These calculated values have been blurred a little, so none is exact

Formula  Symmetry  System  Functional  Remark  Result
TiO2  I41/amd  gold migration by the interstitial mechanism, anatase, charge +3  approximate r2SCAN  -  hopping barrier for long-range diffusion (in all three dimensions) 1.44 eV
HfO2  P21/c  W_Hf bound to a nearest-neighbour Hf vacancy, q = -2, monoclinic  approximate r2SCAN  The r2SCAN search in the smaller supercell gave a path whose top lies 0.2 eV above this path's highest saddle in that same cell  migration barrier (along [0 0 1]) 3.09 eV
ZrSiO4  -  Mo_int^+2, zircon-type, unpaired electrons: 2  approximate r2SCAN  -  migration barrier (along [0 0 1]) 1.07 eV
germanium  -  Mg_i with charge +2  approximate HSE06  -  migration barrier (in all three dimensions) 0.83 eV
HfZrO4  Pc  F_i carrying total charge -1, ordered ferroelectric  approximate r2SCAN  -  migration enthalpy (along [0 0 1]) 1.21 eV
YF3  Pnma  Ca on interstitial sites with charge +2, orthorhombic  approximate r2SCAN  -  energy barrier for diffusion (excluding formation) (along [0 1 0]) 0.69 eV
Si2N2O  Cmc21  Sn on interstitial sites [+2], orthorhombic  approximate r2SCAN  -  migration barrier (along [0 0 1]) 0.65 eV
SiO2  P3221  interstitial Sb diffusion, α-quartz, charge -1  approximate r2SCAN  r2SCAN's barrier changed by +0.34 eV from the smaller supercell to the larger, so it may not be converged in the cell's size; The lowest form's or the saddle's largest moves, in the smaller cell and then in HSE06, add up to over 0.8 Å, so HSE06's value is less sure  energy barrier for diffusion (excluding formation) (along [0 0 1]) 1.01 eV
zinc-blende ZnTe  -  Sn on interstitial sites, q = +2  approximate HSE06  -  migration barrier (in all three dimensions) 0.73 eV
cubic BN  -  Zr atom at an interstitial site, q = +2  approximate HSE06  -  migration energy (in all three dimensions) 3.63 eV
GeO2  -  mobile interstitial Pd with charge 0, α-quartz  approximate r2SCAN  -  kinetic barrier to long-range diffusion (along [0 0 1]) 0.23 eV
ZrO2  P42/nmc  B_int, q = +3, tetragonal  approximate HSE06  With this defect the whole of the smaller supercell can distort from the tetragonal structure, and fall in r2SCAN by 0.2 eV  migration barrier (within the (0 0 1) plane) 0.85 eV
La2O3  P-3m1  vacancy-assisted Sc on La sites (with V_La) [-3], hexagonal  approximate HSE06  -  migration barrier (within the (0 0 1) plane) 1.61 eV
SiGe  F-43m  +1 state of Fe_i, ordered zinc-blende, unpaired electrons: 3  approximate r2SCAN  The search reached its limit of time before it had tried every likely hop, so a lower path is likelier than usual  hopping barrier for long-range diffusion (in all three dimensions) 0.46 eV
Sc2O3  Ia-3  vanadium migration by the interstitial mechanism, bixbyite, charge +2, unpaired electrons: 3  approximate DFT (r2SCAN)  -  energy barrier for three-dimensional migration 2.19 eV
tetragonal SrTiO3  -  0 state of interstitial He atoms  approximate r2SCAN  -  migration barrier (in all three dimensions) 0.71 eV